According to ML-r2SCAN, RbYSi<sub>2</sub> (P4/mmm, #123) has a shear modulus μ of 22.3 GPa.
According to ML-r2SCAN, Au<sub>2</sub>Zn<sub>4</sub>Ge<sub>3</sub>Ru (P-4m2, #115) has a shear modulus μ of 28.0 GPa.